Approximate values from a learned model for materials that may not exist (not first-principles results)

Calculations on CoLi$_2$Si$_2$BO$_8$ in P4$_1$22 with ML-r2SCAN+rVV10 yield an enthalpy of formation of -2.55 eV atom⁻¹.

With ML-r²SCAN, we obtain for TiCo6Ga in Fm-3m an enthalpy of formation of -0.09 eV atom⁻¹.

With ML-r²SCAN, we obtain for Cu$_3$PdTi$_2$ in C2/c an enthalpy of formation of -0.23 eV atom⁻¹.

With ML-r2SCAN+rVV10, we obtain for rhombohedral Cs4ZnSb2 in R-3m, rhombohedral an enthalpy of formation of -0.57 eV atom⁻¹.